- lanthanum iridium germanide (La₂IrGe₆) [Amm2]: ML-r²SCAN Drude plasma frequency 3.61 eV
- KPdSb4 [I-43m]: ML-HSE estimated band gap 0.00 eV
- SrGe₂O₅ [P1̄]: ML-r2SCANh clamped-ion dielectric permittivity ε(∞) 3.43
- Ce(ClO₃)₂F₂ [P1̄]: ML-r²SCAN estimated band gap 0.91 eV
- amorphous Bi36Te30Ti21Al13 oxide: ML-r2SCAN with HSE06's shift (remark: a learned potential made the glass; this method failed a lab check) estimated Tauc gap energy E_T 3.66 eV
- Mg₂SiO₄(100)–Ru(0001) interface: ML-r2SCAN+rVV10 with HSE06 band edges barrier height Φ_Bn 3.43 eV
- cadmium beryllium telluride (CdBe₂Te₃) [Imm2]: ML-r2SCAN+rVV10 estimated band gap 2.13 eV
- La₂O₂Te₃I₂ [P3̄m1]: ML-r2SCAN+rVV10 heat of formation -1.97 eV atom⁻¹
- amorphous Ga₃₁Te₅₀Se₁₉: ML-r2SCAN+rVV10 (remark: a learned potential made the glass) material density 5.21 g/cm^3
- TlMn(BO₃)₂ [P1̄], neutral O vacancy, O-rich: ML-r2SCAN+U formation enthalpy 2.69 eV
- NiTl/a-HfO₂ stack, with 7 O/nm² at the interface: ML-r²SCAN (remark: a learned potential made the glass; this method failed a lab check) effective workfunction Φ_eff 4.97 eV
- Cu₂SiS₃ [Cmc2₁], Mn incorporated on the Cu sublattice: ML-r2SCAN with HSE06 band edges (remark: further charges may be stable) trap level E_t − E_v (+/0) 1.85 eV
- InGaP₂(001) contacted by Ca: ML-r²SCAN interface energy per unit area -3.18 J m-2
- α-Ga₂O₃(112̄0) contacted by HfNi₂Ga: ML-r2SCAN with HSE06 band edges (remark: this method failed a lab check) barrier height Φ_Bn 0.30 eV
- lanthanum erbium sulfide (LaErS₃) [Pnma]: ML-HSE clamped-ion dielectric permittivity ε(∞) 6.43
- InAs(100) contacted by ErAs: ML-r²SCAN interface energy per unit area 0.74 J m-2
- junction between ZnCdSe (Zn fraction 0.4375) and CdSTe (Te fraction 0.125) (substrate: GaAs(001)): ML-HSE06+SOC (remark: this method failed a lab check) conduction band step from Zn₀.₄₃₇₅Cd₀.₅₆₂₅Se to CdS₀.₈₇₅Te₀.₁₂₅ -0.22 eV
- KBiMgSe3 [P21/m], temperature: 300: ML-r2SCAN+rVV10 r2SCAN-BTE orientationally averaged lattice thermal conductivity at 300 K in the isotopically pure limit 1.05 W/m-K
- iron tungsten telluride (FeW₂Te₄) [P6̄m2]: ML-HSE estimated band gap 0.17 eV
- SiPN3 [P21], (100) surface, from the bulk band edges: ML-r²SCAN ionization potential 8.88 eV
- amorphous (In₂O₃)₀.₃₄₃(SiO₂)₀.₅₀₇(Bi₂O₃)₀.₁₄₉: ML-r²SCAN (remark: a learned potential made the glass) dielectric constant κ (static) 13.2
- K₆ScMo₂Te₆Cl₃ [P3̄1m]: ML-r2SCAN+rVV10 bulk modulus 29.2 GPa
- amorphous (GeO₂)₀.₈₅₇(Al₂O₃)₀.₁₄₃: ML-r²SCAN (remark: a learned potential made the glass) ΔE_form -2.33 eV atom⁻¹
- strontium calcium tin telluride (SrCa₂SnTe₄) [P4/mmm]: ML-r2SCAN+rVV10 effective mass of holes 0.195 m_e
- potassium lithium niobium oxide (K₃LiNb₄O₁₂) [P4mm]: ML-r²SCAN electron effective mass m* 0.52 m_e
- Zn₈Pd₃Br₁₈Cl₄ [P1̄]: ML-r2SCAN+rVV10 r2SCAN-BTE orientationally averaged lattice thermal conductivity at 300 K in the isotopically pure limit 0.56 W/m-K
- Si0.21875Ge0.78125/Si0.375Ge0.625 on Si0.75Ge0.25(001): ML-HSE06+SOC (remark: this method failed a lab check) valence band step from Si₀.₃₇₅Ge₀.₆₂₅ to Si₀.₂₁₈₇₅Ge₀.₇₈₁₂₅ 0.16 eV
- amorphous Sb33Si5Se62: ML-r2SCAN+rVV10 (remark: a learned potential made the glass) Young's modulus 17.8 GPa
- solid solution of iodine in tungsten at a temperature of 800 K: ML-r²SCAN grain boundary segregation free energy -2.33 eV
- Be₄TeS₃ [R3m], (112̄0) surface: ML-r²SCAN ionization potential 5.53 eV
- magnesium cadmium beryllium selenide (Mg₂CdBeSe₄) [I4̄2m], Cu incorporated on the Be sublattice: ML-r2SCAN+rVV10 with HSE06 band edges (remark: further charges may be stable) trap level E_t − E_v (0/-) 1.52 eV
- Sc2O3 [C2/m], Zr on Sc's site: ML-r2SCAN with HSE06 band edges (remark: further charges may be stable) trap level E_t − E_v (+/0) 4.73 eV